According to ML-DFT (r2SCAN), the (103) Ge₂Ni₂Zr surface [I4/mmm, No. 139] has an adsorption energy of N by r2SCAN of -0.51 eV.
According to ML-DFT (r2SCAN), the a-SiO₂/a-HfO₂ interface with Ho–Lu oxide interlayer (cation ratio 50:50) (remark: a learned potential made the glass; this method failed a lab check; the HfO2 is largely crystalline) has a threshold shift of -0.287 V.
According to ML-HSE06 + SOC, the junction between Ge and ZnSe₀.₆₂₅S₀.₃₇₅ grown on In₀.₃₇₅Ga₀.₆₂₅As(001) (remark: this method failed a lab check) has an electron barrier from the first layer into the second of 0.29 eV.
At the ML-r2SCAN+rVV10 level, a-Zn₂₂.₁W₈.₂Mg₇Ga₃.₇O₅₉.₁ (remark: a learned potential made the glass) shows a Young's modulus of 77 GPa.
At the ML-r2SCAN+U+rVV10 level, CuF₁₂Mn₅ [C2/m, No. 12] shows a mean electron mass of 9.8 m_e.
At the ML-r2SCANh level, O₄PY [I4₁/amd, No. 141] shows a static permittivity of 8.3.
At the ML-hybrid DFT (HSE06) level, AgHfS₄Zr [Imma, No. 74] shows a predicted band gap of 0.00 eV.
According to ML-DFT (r2SCAN), GaN₅Y₄ [Pca2₁, No. 29] (T/K = 300) has an isotopically pure lattice thermal conductivity of 7.2 W/(m K).